Machine-learning estimates, not calculations

compound, system, functional, result
zinc-blende GaSb, Nb_Ga-V_Ga pair with charge -2, ML-predicted HSE06, long-range migration barrier 1.82 eV
w-AlN, As substituting for Al next to Sn on the Al site, ML-estimated HSE06, binding energy (positive if they attract) (As_Al(+2) + Sn_Al(+1) → As_Al–Sn_Al(+3)) -1.06 eV